Surrogate-model predictions

monoclinic HfO2, Cu_i-O_i complex | estimated HSE06 | binding energy of the -3 complex 0.13 eV